Learned estimates of DFT results for real and hypothetical materials.

Ni<sub>5</sub>Si<sub>4</sub> (Pmm2) | ML-r2SCAN meta-GGA | K<sub>0</sub>: 190 GPa
KNdSc<sub>2</sub>Ag<sub>2</sub>Se<sub>6</sub> (R-3m), native neodymium interstitial, in the growth limit that most favours this defect | ML-r2SCAN+rVV10 with HSE06 band edges (remark: further charges may be stable) | formation energy ΔE<sub>f</sub> with the Fermi level at the center of the bandgap: 4.16 eV
CoTa on amorphous HfO2 with 2 O/nm² between them | ML-r2SCAN meta-GGA (remark: a learned potential made the glass; this method failed a lab check) | effective work function (EWF): 4.04 eV
BaISF (101) surface (P4/nmm), from the bulk band edges | ML-HSE06 hybrid DFT | ionization potential: 5.96 eV
AgMn<sub>2</sub>Te<sub>4</sub> (Fd-3m) | ML-r2SCAN+rVV10 | K<sub>0</sub>: 55 GPa
NaSrTaNbO<sub>5</sub>N (P4mm) | ML-r2SCAN+rVV10 | formation energy: -2.76 eV per atom
Tc3Al4 (Immm), (112) surface | ML-BEEF-vdW, on RPBE's structures | E<sub>ads</sub>(N) from BEEF-vdW: -0.87 eV
CuBr(OH) bilayer | ML-r2SCAN+rVV10 (remark: this method failed a lab check) | work of separation: 0.389 J m-2
Pu<sub>6</sub>SbCl<sub>8</sub> (R-3), neutral missing chlorine atom, at the Cl-rich extreme | ML-r2SCAN+rVV10 | formation enthalpy: 4.19 eV
film of Bi<sub>3</sub>Ir on amorphous silica | ML-r2SCAN meta-GGA (remark: a learned potential made the glass) | work of separation W<sub>sep</sub> without relaxation: 0.04 J m-2
K3RaNb2OsO10 (P63/mmc) | ML-PBE0 (remark: without LO-TO splitting) | highest optical phonon frequency at Γ: 880 cm-1
lithium (110) on top of rutile-structured titanium dioxide (110) | ML-r2SCAN+rVV10 (remark: this method failed a lab check) | work of separation: 2.53 J m-2
NdScV<sub>2</sub>O<sub>6</sub> (R3m) | ML-r2SCAN+U | hole effective mass: 8.3 m_0
Nb (niobium) (P6<sub>3</sub>/mmc), Zn at infinite dilution | ML-r2SCAN meta-GGA | enthalpy of dissolution of the solute from its elemental form: -0.11 eV
CdBe<sub>3</sub>O<sub>4</sub> (010) surface (Pmn2<sub>1</sub>), from the bulk band edges | ML-HSE06 hybrid DFT | ionization potential: 7.02 eV
Cs2VTeSe2 (C2/m) | ML-r2SCAN+rVV10 | formation energy: -1.18 eV per atom